Calculated results with some random noise added

crystal; space group; system; method; remark; binding energy at E_F = the host's own trapped hole's level [eV]
polar orthorhombic HfO2; Pca21; Al replacing a Hf atom next to Y on the Hf site; approximate HSE06; "the host may rearrange around Al_Hf–Y_Hf(+2); the host may rearrange around Al_Hf(+1); the host may rearrange around Y_Hf(+1)"; 1.41